Estimated by a model fitted to DFT

{"formula": "film of GeS(001) on BaSe(100)", "xc": "ML-r2SCAN+rVV10", "interface separation energy [J/m2]": 0.3}